1. Fm-3m VN(100) on P4mm PbTiO3(100): ML-r2SCAN+rVV10 with HSE06 band edges (remark: this method failed a lab check) n-type Schottky barrier height 0.38 eV